Machine-learning estimates, not calculations

At the surrogate HSE06 level, C on F's site next to Na on Ca's site in CaF2 (Fm-3m) shows a complex binding energy, C_F(-1) + Na_Ca(-1) → C_F–Na_Ca(-2) of -0.38 eV.

At the surrogate HSE06 level, Fe on the Al sublattice and substitutional S on the O site on neighbouring sites in α-Al2O3 (remark: shallow levels aren't counted) shows a +1/0 level below the conduction band minimum of 6.09 eV.

According to surrogate HSE06, a nearest-neighbor pair of a Cu atom at an interstitial site and substitutional Na on the La sublattice in A-type La2O3 has a binding energy in the neutral charge state of 5.85 eV.

At the ML-predicted HSE06 level, a complex of F substituting for Si and substitutional P on the Si sublattice in 4H-SiC (remark: shallow levels aren't counted) shows a charge transition level (+3/+2) below the conduction band minimum of 3.06 eV.

At the ML-predicted r2SCAN level, Ti migration by the interstitial mechanism in InGaAs2 (P-4m2) (ordered zinc-blende, charge +1) shows a rate-limiting migration barrier of 1.19 eV.

At the surrogate HSE06 level, Ta(i) carrying total charge -1 in zinc-blende AlAs shows a migration barrier of 1.76 eV.

At the estimated HSE06 level, a complex of an Au atom occupying a Si site and substitutional Zn on the Si sublattice in Si-I shows a binding energy of the 0 complex of 1.68 eV.

At the surrogate HSE06 level, substitutional Ti on the Hf sublattice beside Na at a Hf site in monoclinic HfO2 shows a binding energy, neutral complex from neutral partners of 0.48 eV.

At the ML-predicted r2SCAN level, the Cl_Ti-V_Ti pair in rock-salt TiN shows an energy barrier for diffusion (excluding formation) of 3.81 eV.

At the ML-predicted HSE06 level, arsenic in place of one zirconium atom next to a missing oxygen atom in HfZrO4 (Pc) (an ordered alloy) shows an equilibrium binding energy at mid-gap of 0.6 eV.

According to ML-predicted HSE06, substitutional silicon on the tungsten sublattice beside a phosphorus atom occupying a selenium site in 2H-WSe2 (P63/mmc) has a pair binding energy (P_Se(0) + Si_W(0) → P_Se–Si_W(0)) of 0.2 eV.

According to surrogate HSE06, Mg substituting for Sr directly beside an interstitial C atom in tetragonal SrTiO3 (remark: shallow levels aren't counted) has a transition level below conduction band (+2/+1) of 0.88 eV.

At the estimated HSE06 level, the Mo_Ti-Re_Ti pair in anatase TiO2 (I41/amd) (remark: shallow levels aren't counted) shows a +2/+1 thermodynamic level (from VBM) of 3.26 eV.

At the ML-predicted HSE06 level, Fe substituting for Ga paired with Fe at a site normally held by Ga at nearest-neighbour distance in zinc-blende GaP (F-43m) shows a pair binding energy (Fe_Ga(0) + Fe_Ga(0) → Fe_Ga–Fe_Ga(0)) of 0.28 eV.

At the ML-predicted HSE06 level, interstitial Sb atoms, q = +5 in hafnon, HfSiO4 shows a diffusion barrier of 2.12 eV.

According to ML-predicted HSE06, Li on In's site next to Ta on In's site in bixbyite In2O3 has a binding energy (positive if they attract) (Li_In(-1) + Ta_In(+2) → Li_In–Ta_In(+1)) of 1.23 eV.

According to surrogate HSE06, a complex of the Na_Ge substitutional defect and an extra F atom between lattice sites at nearest-neighbour separation in tetragonal GeO2 (remark: shallow levels aren't counted) has a thermodynamic charge transition level (+1/0) from the valence band of 0.41 eV.

At the ML-predicted HSE06 level, C on Ga's site next to Cl on N's site in wurtzite GaN (P63mc) (remark: shallow levels aren't counted) shows a ε(+3/+1) referenced to the valence band edge of 2.17 eV.

At the estimated HSE06 level, a complex of P on the Si sublattice and the Nb_Si substitutional defect at nearest-neighbour separation in α-quartz SiO2 (P3221) shows a defect-pair binding energy for Nb_Si(-1) + P_Si(-1) → Nb_Si–P_Si(-2) of 0.56 eV.

At the surrogate HSE06 level, a nearest-neighbor pair of a V_S vacancy and substitutional nitrogen on the sulfur sublattice in 2H-MoS2 (P63/mmc) shows a stabilization energy of the pair in N_S(0) + v_S(0) + h⁺ → N_S–v_S(+1) of 0.76 eV.

According to ML-predicted HSE06, As on B's site next to interstitial K in cubic BAs has a binding energy of the +1 complex of 0.4 eV.

At the ML-predicted HSE06 level, a nearest-neighbor pair of Ti replacing a B atom and I replacing a N atom in c-BN shows a binding energy of the pair in charge state 0 of 2.31 eV.

At the ML-estimated r2SCAN level, interstitial Co carrying total charge 0 in Y2O3 (bixbyite) shows a migration enthalpy of 0.76 eV.

According to estimated HSE06, a vacancy of O next to a vacancy of Zr in monoclinic ZrO2 (P21/c) has a binding energy when E_F lies at the conduction band's bottom of 0.35 eV.